Rough figures, taken from calculations and perturbed at random

crystal	symmetry	system	method	remark	result
monoclinic hafnium oxide	-	(Cu_i–In_Hf) defect complex	approximate HSE06	-	binding energy for In_Hf^{-} + Cu_i^{2+} -> (In_Hf–Cu_i)^{+} (> 0 is attractive) 0.87 eV
α-Al2O3	R-3c	La on Al's site next to a vacancy of O	approximate HSE06	-	binding energy for La_Al^{0} + Vac_O^{-} -> (La_Al–Vac_O)^{-} (> 0 is attractive) 2.92 eV
wurtzite gallium nitride	No. 186	(Ge_Ga–Ca_Ga) defect complex	approximate HSE06	-	binding energy for p-type limit, E_F = E_v (> 0 is attractive) 0.24 eV
4H-silicon carbide	-	(O_i–P_C) defect complex	approximate HSE06	P_C–O_i(+1) is lower with its parts further apart	binding energy for P_C^{+} + O_i^{0} -> (P_C–O_i)^{+} (> 0 is attractive) 0.01 eV
wurtzite AlN	P63mc	Si on Al's site next to a vacancy of Al	approximate HSE06	v_Al can rearrange into a lower defect	binding energy for Si_Al^{+} + Vac_Al^{2-} -> (Si_Al–Vac_Al)^{-} (> 0 is attractive) 1.91 eV
β-Si3N4	P63/m	P on Si's site next to interstitial H	approximate HSE06	some electrons of P_Si–H_i(-4) may be the host's own; P_Si–H_i(-4) may not be converged; some electrons of P_Si(-3) may be the host's own	binding energy for P_Si^{3-} + H_i^{-} -> (P_Si–H_i)^{4-} (> 0 is attractive) 0.24 eV